Estimates for ideal, clean interfaces

[estimated r2SCAN+rVV10] Zr₃AlN(001) [Cmcm] deposited on RbTmO₂(0001) [R3̄m] (remark: this method failed a lab check: work of separation): work of separation = 0.4 J/m²
[estimated r2SCAN+rVV10] Hf₃AlN(001) [Cmcm] deposited on SiGe(110) [F4̄3m] (remark: this method failed a lab check: work of separation): work of separation = 2.74 J/m²
[estimated r2SCAN+rVV10] MoO₂(100) [P4₂/mnm] deposited on Ni₂Ge(100) [Pnma]: work of separation = 1.05 J/m²
[estimated r2SCAN+rVV10] TiC(100) [Fm3̄m] deposited on CsPbBr₃(100) [Pm3̄m] (remark: this method failed a lab check: work of separation): work of separation = 0.59 J/m²